Th(SeO3)(SeO4) in P2_1/c, Th vacancy diffusion, ion charge: 3, path: the easiest | ML-HSE06 on a learned potential's paths | migration energy: 2.36 eV
Ca5Ge3 on AlGaN2(000-1) | ML-r2SCAN with HSE06 band edges (remark: this method failed a lab check) | n-type Schottky barrier: 2.45 eV
Na3Ta3Ag4Pd2O15 in P2_1, evaluated at temperature T = 300 K | ML-r2SCAN | phonon thermal conductivity of the isotopically pure crystal: 1.60 W/(m K)
a-Hf-Al-O-N (cation ratio Hf:Al = 61:39, N/(N+O) = 0.48) | ML-r2SCAN+rVV10 (remark: a learned potential made the glass) | mass density (ρ): 7.86 g/cm³
C in P6_3/mmc, dilute O(C) | ML-r2SCAN+rVV10 | enthalpy of solution from the pure element: 3.23 eV
ScAs on AlGaN2(000-1) | ML-r2SCAN with HSE06 band edges (remark: this method failed a lab check) | n-type Schottky barrier: 1.80 eV
HfNi4P2 in P4_2/mnm | ML-HSE06 | predicted electronic band gap: 0.00 eV
Ca2PtSi3 in Fmmm | ML-r2SCAN | E_f: -0.83 eV/atom
a-SiSrBaOx (Si:Sr:Ba = 80:15:5) | ML-r2SCAN with HSE06's shift (remark: a learned potential made the glass; this method failed a lab check) | predicted optical gap E_opt from Tauc extrapolation: 6.57 eV
I4/mmm Y2BiO2(001)/F-43m BAs(110) | ML-r2SCAN+rVV10 (remark: this method failed a lab check) | W_sep: 2.20 J/m2
AgCaIn2V3O12 in P2_1/m, (010) surface plane | ML-PBEsol | ionisation energy: 6.42 eV
C10H12N2O6S2 in P2_1/c | ML-r2SCAN+rVV10 | electron effective mass m*: 4.9 mₑ
C15H14N2O2 in P-1 | ML-HSE06 | predicted electronic band gap: 3.40 eV
LuO(OH) in P2_1/m, (001) surface plane | ML-r2SCAN | γ_surf: 0.46 J/m2
Ba4SnF10 in I4/m, interstitial Cu | ML-r2SCAN with HSE06 band edges (remark: further charges may be stable) | acceptor ionization energy (0/−): 4.37 eV
Li2ZnSiO4 in P2_1/m | ML-HSE06 | electronic dielectric constant: 2.71